rhombohedral Zn₂Ag₄NiCa [R3̄m] by ML-r2SCAN -> L* 86.5
HoPtGe [Pnma] by ML-r2SCAN -> L* 71.4